Estimated by a model fitted to DFT

Formula	Theory	Remark	Work of separation [J/m²]
YSi(010) with a LaNi2(111) overlayer	surrogate r2SCAN+rVV10	-	1.8
Ga2S3(010) with a PtS2(0001) overlayer	surrogate r2SCAN+rVV10	-	0.2
K2S(111) with an Ir(100) overlayer	surrogate r2SCAN+rVV10	this method failed a lab check: work of separation	0.6
Mo2N(101)/K(110) interface	surrogate r2SCAN+rVV10	this method has passed no lab check, and failed one on pairs that react	1.4